Machine-learning estimates, not calculations

Q: What does ML-predicted HSE06 give for a complex of one Zn atom in place of a host Hf atom and substitutional Sr on the Zr site at nearest-neighbour separation in Hf0.5Zr0.5O2 in hafnia's polar orthorhombic form, with Hf and Zr in alternate (001) planes?
A: The binding energy (positive if they attract) (Fermi level at mid-gap) is -0.32 eV.

Task: estimate the estimated HSE06 result for Sc on Ga's site next to interstitial N in hexagonal GaN.
Answer: defect-pair binding energy for Sc_Ga(0) + N_i(+1) → Sc_Ga–N_i(+1) 0.21 eV